Surrogate-model predictions for known or invented materials:

Zr3Os9W5 intermetallic (space group I4mm, #107) | ML-DFT-r2SCAN | AU 0.198
Ca4Y8Mn3Bi15 (space group Cmmm) | ML-r2SCAN+rVV10 | AU 0.61
titanium antimonide (Ti4Sb) (space group Imma, #74) | ML-DFT-r2SCAN | AU 1.04
LaCuNa2 intermetallic (space group Cmcm, #63) | ML-DFT-r2SCAN | AU 1.44